Surrogate-model predictions

Te substituting for N paired with an extra, interstitial Be atom in wurtzite AlN (P63mc) was studied in surrogate HSE06 (remark: shallow levels aren't counted), where its 0/-1 ionization level above the VBM equals 5.49 eV.
Diffusing Lu interstitials with charge +1 in MoS2 (P63/mmc) (bulk 2H) was studied in ML-predicted HSE06, where its migration enthalpy equals 1.52 eV.
Sn on the Ga sublattice as a nearest neighbour of the Y-on-Ga substitution in wurtzite GaN was studied in ML-predicted HSE06, where its neutral-state association energy equals -0.03 eV.
Within ML-estimated HSE06, Mg on Y's site next to a vacancy of O in bixbyite Y2O3 is found to have a pair binding energy at total charge -1 of 0.12 eV.